Estimates for ideal, clean interfaces

With ML-predicted r2SCAN+rVV10, we obtain for F-43m SiGe(110) on Fd-3m Si(100) an interfacial work of separation of 2.7 J/m2.
Calculations on tetragonal MoO2(101)/hexagonal MoS2(0001) with ML-predicted r2SCAN+rVV10 (remark: this method failed a lab check: work of separation) yield an interfacial work of separation of 0.6 J/m2.
With ML-predicted r2SCAN+rVV10, we obtain for Bi2MgO6(100)/Ba2ZrS4(001) an interfacial work of separation of 1.7 J/m2.
With ML-predicted r2SCAN+rVV10, we obtain for Nb3Al2C(100)/ZnSiN2(010) (remark: this method failed a lab check: work of separation) an interfacial work of separation of 2.9 J/m2.
With ML-predicted r2SCAN+rVV10, we obtain for Pnma Ni2Si(001) on P63mc AlN(10-10) (remark: this method failed a lab check: work of separation) an interfacial work of separation of 2.8 J/m2.
Calculations on Ca(111)/Nb3Sn(111) with ML-predicted r2SCAN+rVV10 yield an interfacial work of separation of 2 J/m2.
With ML-predicted r2SCAN+rVV10, we obtain for Th(111)/CoSn2(100) an interfacial work of separation of 2.6 J/m2.
Calculations on P4/nmm SnO(001) on P4/nmm SmSF(001) with ML-predicted r2SCAN+rVV10 yield an interfacial work of separation of 0.6 J/m2.
Calculations on P4/mmm CoPt(001) on I4/mmm La2O2Te(102) with ML-predicted r2SCAN+rVV10 (remark: this method failed a lab check: work of separation) yield an interfacial work of separation of 1.3 J/m2.
Calculations on TiB2(0001)/CoSn2(100) with ML-predicted r2SCAN+rVV10 yield an interfacial work of separation of 3.1 J/m2.
With ML-predicted r2SCAN+rVV10, we obtain for HfSiS(001)/K3AuO(110) (remark: this method failed a lab check: work of separation) an interfacial work of separation of 0.3 J/m2.
Calculations on R3m NiS(11-20) on P63/mmc Co(10-10) with ML-predicted r2SCAN+rVV10 yield an interfacial work of separation of 2.9 J/m2.
Calculations on SrTl(100)/InS(100) with ML-predicted r2SCAN+rVV10 (remark: this method failed a lab check: work of separation) yield an interfacial work of separation of 2.2 J/m2.
Calculations on ScB2(11-20)/BaAg5(10-10) with ML-predicted r2SCAN+rVV10 yield an interfacial work of separation of 2.1 J/m2.
With ML-predicted r2SCAN+rVV10, we obtain for TiSi2(001) [Cmcm]/SrF2(110) (remark: this method failed a lab check: work of separation) an interfacial work of separation of 0.6 J/m2.
With ML-predicted r2SCAN+rVV10, we obtain for SiC(100) [F-43m]/CoCr2O4(100) an interfacial work of separation of 6.7 J/m2.
Calculations on ZrGe(010)/AgLaOS(001) with ML-predicted r2SCAN+rVV10 (remark: this method failed a lab check: work of separation) yield an interfacial work of separation of 1.9 J/m2.
Calculations on hexagonal C(0001)/KCl(100) with ML-predicted r2SCAN+rVV10 (remark: this method failed a lab check: work of separation) yield an interfacial work of separation of 0.3 J/m2.
With ML-predicted r2SCAN+rVV10, we obtain for RbSmS2(0001)/GaSb(111)A an interfacial work of separation of 0.3 J/m2.
Calculations on RbTmO2(10-14)/wurtzite CuI(11-20) with ML-predicted r2SCAN+rVV10 yield an interfacial work of separation of 0.6 J/m2.
With ML-predicted r2SCAN+rVV10, we obtain for the interface between CuPd(110) and SrMoO4(001) (remark: this method failed a lab check: a work of adhesion's change between two substrates) an interfacial work of separation of 0.8 J/m2.
With ML-predicted r2SCAN+rVV10, we obtain for ZrS2(0001)/PbS(111) an interfacial work of separation of 0.3 J/m2.
Calculations on Nb5Te4(110)/Pd4S(110) with ML-predicted r2SCAN+rVV10 yield an interfacial work of separation of 2.2 J/m2.
Calculations on P6/mmm NbB2(11-20) on I4/mcm Mo5Si3(101) with ML-predicted r2SCAN+rVV10 yield an interfacial work of separation of 4.1 J/m2.
With ML-predicted r2SCAN+rVV10, we obtain for the interface between Au(001) and SrO-ended SrTiO3(001) (remark: this method failed a lab check: a work of adhesion's change between two substrates) an interfacial work of separation of 0.9 J/m2.
Calculations on MnBi(10-10)/Fe3Al2Si4(010) with ML-predicted r2SCAN+rVV10 yield an interfacial work of separation of 1.7 J/m2.
Calculations on RbO(011)/CsAu(110) with ML-predicted r2SCAN+rVV10 yield an interfacial work of separation of 0.2 J/m2.
Calculations on Be(0001) on SrF2(111) (fluorite structure) with ML-predicted r2SCAN+rVV10 (remark: this method failed a lab check: a work of adhesion's change between two substrates) yield an interfacial work of separation of 0.5 J/m2.
Calculations on I4/mmm TiGa3(112) on I4/mcm Fe2B(101) with ML-predicted r2SCAN+rVV10 yield an interfacial work of separation of 3.3 J/m2.
With ML-predicted r2SCAN+rVV10, we obtain for Fm-3m NdTe(100) on Pnnm In4Se3(010) (remark: this method failed a lab check: work of separation) an interfacial work of separation of 0.4 J/m2.
With ML-predicted r2SCAN+rVV10, we obtain for TaMoN(001)/LaSF(001) (remark: this method failed a lab check: work of separation) an interfacial work of separation of 0.8 J/m2.
With ML-predicted r2SCAN+rVV10, we obtain for Fd-3m LaPt2(111) on P63/mmc Sr(0001) an interfacial work of separation of 1.6 J/m2.